Compound; Symmetry; System; Theory; Remark; Transition level above valence band (0/-1) [eV]
triclinic Ga7Si8AsO28; No. 1; K(Si) center; ML-r2SCAN with HSE06 band edges; further charges may be stable; 1.5
monoclinic P2ZnO6; No. 15; C(P) center; ML-DFT-HSE06; further charges may be stable; 1.9
BaSi4O9; P-6c2; K on Ba's site; ML-r2SCAN with HSE06 band edges; further charges may be stable; 1.3
chalcopyrite MgGeAs2; -; Al(Ge) center; ML-r2SCAN with HSE06 band edges; further charges may be stable; 0.0
tetragonal TaO(AsO4); No. 85; W(Ta) center; ML-DFT-HSE06; further charges may be stable; 4.3
cubic TaRuAs; No. 216; Sn(As) center; ML-DFT-HSE06; further charges may be stable; 0.0
orthorhombic TiSn3O8; No. 71; Fe(Sn) center; ML-DFT-HSE06; further charges may be stable; 0.8
tetragonal Ca2Mg2GeSi; No. 99; Ag(Ca) center; ML-r2SCAN with HSE06 band edges; further charges may be stable; 0.0
half-Heusler HoPdBi; -; H(i) center; ML-DFT-HSE06; "further charges may be stable; 4f levels left out"; 0.0
cubic Au3NbTe4; No. 215; W(Nb) center; ML-DFT-HSE06; further charges may be stable; 1.4
Bi7Nb3O18; P1; interstitial H; ML-DD-RSH-CAM; further charges may be stable; 3.7
orthorhombic Mg2InAsN4; No. 31; N(i) center; ML-DFT-HSE06; further charges may be stable; 2.5
orthorhombic Zn5Te4S; No. 44; Ni(Zn) center; ML-DFT-HSE06; further charges may be stable; 1.1
tetragonal SrCu2O2; No. 141; Va(Cu) center; ML-r2SCAN with HSE06 band edges; further charges may be stable; 0.4
Sc2O3; C2/m; Co on Sc's site; ML-r2SCAN with HSE06 band edges; further charges may be stable; 2.4
monoclinic Cu2MnGeTe3S; No. 8; N(S) center; ML-DFT-HSE06; further charges may be stable; 0.1
RbMgPaSb4; R3; Ca on Rb's site; ML-DFT-HSE06; further charges may be stable; 1.2
monoclinic RhSbAs; No. 14; Pr(As) center; ML-DFT-HSE06; "further charges may be stable; 4f levels left out"; 0.3
Mg3CdSe4; P-43m; Cd on Se's site; ML-DD-RSH-CAM; further charges may be stable; 3.8
rhombohedral Sc2AlN3; No. 160; Va(N) center; ML-DFT-HSE06; further charges may be stable; 2.4
tetragonal GeS2; No. 142; Mg(S) center; ML-DD-RSH-CAM; further charges may be stable; 3.0
cubic Sc2GeS4; No. 227; Va(Sc) center; ML-r2SCAN with HSE06 band edges; further charges may be stable; 0.0
Na2HgO2; I4/mmm; La on Hg's site; ML-DD-RSH-CAM; further charges may be stable; 4.1